Estimates, from a fitted model

# ML-estimated band gap [eV]; ML-estimated highest phonon frequency ω_max [cm⁻¹]
In0.06Ga1.94FeS4 is 1.69 430
Zr0.96Hf0.04Se2 is 1.11 250
Pb6Pd9S5O30 is 2.26 1200
KIn3S5 is 2.41 350
potassium praseodymium silver telluride KPr2Ag3Te5 is 1.20 170
tungsten molybdenum sulfide W0.3Mo0.7S2 is 1.99 470
barium thallium telluride Ba3Tl2Te4 is 1.87 120
PrNbS3.8O0.2 (Fm-3m) is 1.48 500
Au0.96Tl0.04In5Te8 is 0.67 190
Bi2NdClSe4 is 0.89 190
I6NS5Cl is 1.83 920
SnH3CBr3 is 3.22 2600
zirconium zinc nitride ZrZnN2 is 2.52 690
potassium dysprosium bromide K2DyBr5 is 4.82 200
sodium tin cobalt selenide NaSnCoSe3 is 1.11 260
lithium chromium copper sulfide LiCrCu3S4 is 1.39 460
barium lanthanum copper selenide BaLaCuSe3 is 2.09 190
La2Se7Sn2 is 0.90 220
cesium lithium scandium bromide Cs2LiScBr6 is 4.56 260
hexagonal lanthanum magnesium phosphide LaMg3P3 (P6_3/mmc) is 1.16 340
YSr2SbO6 is 4.14 740
Se2Cu2SGe is 1.15 360
Sr2Si0.3Ge0.7 is 0.93 200
Tl2GeCu2S4 is 1.80 390